Estimates, from a fitted model

For each compound: ML-estimated static dielectric constant; ML-estimated formation enthalpy [eV atom⁻¹]; ML-estimated mean atomic volume [Å³/atom]; ML-estimated Young modulus [GPa]; ML-estimated bandgap [eV]
Sr<sub>3</sub>MnNb<sub>2</sub>O<sub>9</sub> (P-3m1): 42, -3.09, 13.13, 180, 2.46
K<sub>6</sub>Sr<sub>3</sub>MoN<sub>6</sub>: 12, -0.49, 22.0, 43, 1.68
SmH<sub>3</sub>: 18, -0.61, 10.32, 110, 2.48
Gd2Nb2O7 (Fd-3m): 31, -3.32, 12.81, 200, 1.56
Sr2Mg2P1.9V0.1O: 18, -1.69, 20.2, 110, 1.54
CaZr(LaO3)2 (R-3): 27, -3.71, 14.66, 170, 5.17
BaTi<sub>2</sub>PbO<sub>6</sub>: 330, -2.99, 12.72, 160, 3.37
Mg<sub>0.8</sub>Zn<sub>0.2</sub>V<sub>2</sub>O<sub>6</sub>: 10, -2.50, 12.64, 90, 2.44
Ba<sub>2</sub>InNbW<sub>0.0004</sub>Mo<sub>0.0196</sub>O<sub>6.06</sub>: 31, -2.94, 14.17, 210, 3.54
Sr<sub>2</sub>Cl<sub>2</sub>O: 9, -2.99, 24.0, 53, 5.44
Ba2TbNbCe0.018O5.886S0.15: 43, -3.38, 15.35, 190, 3.38
Sr<sub>5</sub>Ta<sub>3.92</sub>Nb<sub>0.08</sub>O<sub>15</sub>: 36, -3.31, 13.36, 170, 4.33
KEr(WO<sub>4</sub>)<sub>2</sub> (Pbcn): 12, -2.70, 13.24, 90, 4.20
PbI: 27, -0.47, 38.5, 21, 1.15
Sr<sub>2</sub>HoNbO<sub>6</sub>: 28, -3.42, 14.01, 190, 3.91
Ca0.93Cu0.07MnO3: 36, -2.52, 10.41, 230, 1.33